* Hf3GeO8 in P-43m, Cr on Hf's site: ML-r2SCAN with HSE06 band edges (remark: further charges may be stable) transition level above valence band (+1/0) 1.46 eV